# ML estimates for known or invented materials

Calculations on the trigonal PtSe₂(0001)/monoclinic Cu₂SnS₃(010) interface with ML-r²SCAN+rVV10 (remark: this method failed a lab check) yield a work of separation W_sep of 0.34 J m-2.
Calculations on the H-phase Ti₂AlN(0001)/cubic IrP₃(100) interface with ML-r²SCAN+rVV10 (remark: this method failed a lab check) yield a work of separation W_sep of 4.27 J m-2.
Calculations on the hexagonal MoN(10-10)/rhombohedral RbDyO₂(10-11) interface with ML-r²SCAN+rVV10 (remark: this method failed a lab check) yield a work of separation W_sep of 1.00 J m-2.
Calculations on the tetragonal Cs₂HgO₂(101)/cubic KBr(110) interface with ML-r²SCAN+rVV10 (remark: this method failed a lab check) yield a work of separation W_sep of 0.29 J m-2.
Calculations on the orthorhombic AlGaN₂(100) [wurtzite (11-20)]/cubic InP(110) interface with ML-r²SCAN+rVV10 (remark: this method failed a lab check) yield a work of separation W_sep of 1.11 J m-2.
With ML-r²SCAN+rVV10, we obtain for the body-centered cubic V(100)/triclinic HfZrO₄(101) [baddeleyite (-101)] interface (remark: this method failed a lab check) a work of separation W_sep of 2.43 J m-2.
With ML-r²SCAN+rVV10, we obtain for the trigonal Co₂AlSi₂(01-11)/cubic Si(111) interface (remark: this method failed a lab check) a work of separation W_sep of 2.76 J m-2.
Calculations on P42/mnm MgF2(110) on I41/amd MoB(001) with ML-r²SCAN+rVV10 (remark: this method failed a lab check) yield a work of separation W_sep of 0.69 J m-2.
Calculations on Pmn21 Ag3PSe4(110) on R-3m MgAl2Se4(0001) with ML-r²SCAN+rVV10 (remark: this method failed a lab check) yield a work of separation W_sep of 0.21 J m-2.
With ML-r²SCAN+rVV10, we obtain for C2/m Pt3Si(11-1) on Fd-3m Y2Ti2O7(100) (remark: this method failed a lab check) a work of separation W_sep of 1.31 J m-2.
With ML-r²SCAN+rVV10, we obtain for the orthorhombic GeS(001)/cubic PbTiO₃(100) interface (remark: this method failed a lab check) a work of separation W_sep of 0.53 J m-2.
Calculations on the cubic LaRu₂(111)/cubic BeS(111)B interface with ML-r²SCAN+rVV10 (remark: this method failed a lab check) yield a work of separation W_sep of 2.19 J m-2.
With ML-r²SCAN+rVV10, we obtain for the cubic CuCl(100)/α-Li₃N(10-10) interface (remark: this method failed a lab check) a work of separation W_sep of 1.20 J m-2.
Calculations on the monoclinic NbAs₂(001)/orthorhombic ScSi(010) interface with ML-r²SCAN+rVV10 (remark: this method failed a lab check) yield a work of separation W_sep of 2.58 J m-2.
Calculations on the hexagonal GaN(11-20)/tetragonal Cu₂ZnGeS₄(001) interface with ML-r²SCAN+rVV10 (remark: this method failed a lab check) yield a work of separation W_sep of 1.21 J m-2.
Calculations on P63/mmc Hf(0001) on Fm-3m MgO(100), fit 2 with ML-r²SCAN+rVV10 (remark: this method failed a lab check) yield a work of separation W_sep of 1.05 J m-2.
Calculations on P21/c Ba2TiO4(10-1) on I23 Bi12GeO20(100) with ML-r²SCAN+rVV10 (remark: this method failed a lab check) yield a work of separation W_sep of 1.01 J m-2.
With ML-r²SCAN+rVV10, we obtain for the hexagonal TaS₂(0001)/sulvanite-type Cu₃VSe₄(110) interface (remark: this method failed a lab check) a work of separation W_sep of 0.59 J m-2.
With ML-r²SCAN+rVV10, we obtain for Pm-3m LaZn(110) on Pm-3m NbO(100) (remark: this method failed a lab check) a work of separation W_sep of 2.63 J m-2.
With ML-r²SCAN+rVV10, we obtain for the orthorhombic MoO₃(100)/α-Ti₃SiC₂(0001) interface (remark: this method failed a lab check) a work of separation W_sep of 4.71 J m-2.
With ML-r²SCAN+rVV10, we obtain for the antiferroelectric PbZrO₃(011)/monoclinic Ba₂ZnO₃(001) interface (remark: this method failed a lab check) a work of separation W_sep of 1.58 J m-2.
Calculations on the face-centered cubic Au(111)/α-GaGeTe(0001) interface with ML-r²SCAN+rVV10 (remark: this method failed a lab check) yield a work of separation W_sep of 0.62 J m-2.
Calculations on the tetragonal K₂HgO₂(001)/orthorhombic SrCO₃(001) interface with ML-r²SCAN+rVV10 (remark: this method failed a lab check) yield a work of separation W_sep of 0.63 J m-2.
With ML-r²SCAN+rVV10, we obtain for the hexagonal CuAlO₂(10-10)/tetragonal BaZrN₂(001) interface (remark: this method failed a lab check) a work of separation W_sep of 0.55 J m-2.